ML-r²SCAN+rVV10 with HSE06 band edges predicts that the rock-salt neodymium monotelluride (100)/anti-Ruddlesden–Popper Ca<sub>4</sub>Bi<sub>2</sub>O(001) interface (remark: this method failed a lab check; 4f levels left out) has an E<sub>c</sub> − E<sub>F</sub> at the interface of 0.37 eV.
ML-r²SCAN+rVV10 with HSE06 band edges gives the bcc molybdenum(111)/wurtzite-stannite Cu<sub>2</sub>MgSiSe<sub>4</sub>(110) interface (remark: this method failed a lab check) an E<sub>c</sub> − E<sub>F</sub> at the interface of 1.03 eV.